Output of a DFT surrogate for possibly hypothetical materials (not simulated directly):

crystal; space group; case; functional; remark; result
(01-11) Y6MnSi2S14 surface; #143; from the bulk band edges; ML-DFT-HSE06; -; ionization potential (IP) 6.0 eV
(10-11) ordered SrSe0.5Te0.5 surface; #166; -; ML-r²SCAN+rVV10; -; ionization potential (IP) 4.8 eV
Os3Sr on top of a-HfO2, interfacial oxygen 2 nm⁻²; -; -; ML-DFT-r2SCAN; a learned potential made the glass; work of adhesion W_ad for rigid separation 2.5 J m-2
Na5Os(BO3)6; #147; -; ML-DFT-r2SCAN; -; enthalpy of formation -2.0 eV atom⁻¹